According to ML-r2SCAN on a learned potential's paths, Co migration by the vacancy mechanism in La3Co7B2 (R-3m) (path: the easiest) has an activation energy for migration of 1.50 eV. According to ML-r2SCAN on a learned potential's paths, v(O) migration in InGaO3 (R-3c) (ion charge: -2, path: the easiest) has an activation energy for migration of 1.06 eV. According to ML-r2SCAN+rVV10 on a learned potential's paths, Hf migration by the interstitial mechanism in LiCrHfSe4 (P2/m) (charge: 1, path: the easiest) has an activation energy for migration of 1.44 eV. According to ML-r2SCAN+rVV10 on a learned potential's paths, S diffusing interstitially in Ag2BiSbS4 (P63mc) (path: the easiest) has an activation energy for migration of 0.52 eV. At the ML-r2SCAN on a learned potential's paths level, Ca diffusing interstitially in Ca3SiO (Pm-3m) (ion charge: 2, path: the easiest) shows an activation energy for migration of 0.25 eV. At the ML-r2SCAN+U on a learned potential's paths level, O migration by the vacancy mechanism in VMoO2 (R-3m) (path: the easiest) shows an activation energy for migration of 1.94 eV. At the ML-HSE06 on a learned potential's paths level, F migration by the vacancy mechanism in Ba5(PO4)3F (P63/m) (charge: -1, path: the easiest) shows an activation energy for migration of 0.45 eV. At the ML-r2SCAN+U+rVV10 on a learned potential's paths level, v(Cl) migration in TlPuCl5 (C2/c) (ion charge: -1, path: the easiest) shows an activation energy for migration of 0.40 eV. At the ML-r2SCAN on a learned potential's paths level, Ca diffusing interstitially in CaBi4O7 (C2/c) (ion charge: 2, path: the easiest) shows an activation energy for migration of 0.75 eV. According to ML-r2SCAN on a learned potential's paths, O migration by the vacancy mechanism in Ac4La2O9 (P3m1) (charge: -2, path: the easiest) has an activation energy for migration of 0.68 eV. At the ML-r2SCAN+U on a learned potential's paths level, v(Ce) migration in Ce2CoSbO6 (C2/m) (ion charge: 2, path: the easiest) shows an activation energy for migration of 2.80 eV. At the ML-r2SCAN on a learned potential's paths level, v(B) migration in LaFeB (I4/mmm) (path: the easiest) shows an activation energy for migration of 2.51 eV.